{"formula": "Si0.75Ge0.125Sn0.125/AlAs0.75Sb0.25 on Ge(001)", "xc": "ML-HSE06+SOC", "remark": "this method failed a lab check", "electron barrier from the first layer into the second [eV]": 0.29}
{"formula": "In₀.₂₅Al₀.₂₅Ga₀.₅As₀.₂₅Sb₀.₇₅/In₀.₂₅Al₀.₇₅As₀.₂₅Sb₀.₇₅ heterojunction, strained to InP (001)", "xc": "ML-HSE06+SOC", "remark": "this method failed a lab check", "electron barrier from the first layer into the second [eV]": 0.10}
{"formula": "InSb/In₀.₁₈₇₅Al₀.₈₁₂₅As₀.₅Sb₀.₅ heterojunction, strained to InP (001)", "xc": "ML-HSE06+SOC", "remark": "this method failed a lab check", "electron barrier from the first layer into the second [eV]": 0.57}
{"formula": "In0.0625Al0.9375N/In0.125Al0.4375Ga0.4375N on Al0.3125Ga0.6875N(0001)", "xc": "ML-HSE06+SOC", "remark": "this method failed a lab check", "electron barrier from the first layer into the second [eV]": -0.91}